ML estimates (not simulated directly)

With ML-r2SCAN+rVV10, we obtain for Ag(001) on Li-ended LiAlO2(101) (γ-LiAlO2 structure) (remark: this method failed a lab check) a work of separation (WoS) of 0.6 J m-2.
With ML-DFT (r2SCAN), we obtain for an Ag3Cr gate on a-ZrO2 (remark: a learned potential made the glass) a W_sep (unrelaxed) of 1.0 J m-2.
Calculations on MgZnMoO4 in Imma with ML-r2SCAN+U yield an effective mass of electrons of 3 m_e.
Calculations on amorphous LuOxNy (O:N = 58:42) with ML-DFT (r2SCAN) (remark: a learned potential made the glass) yield an ε_s of 18.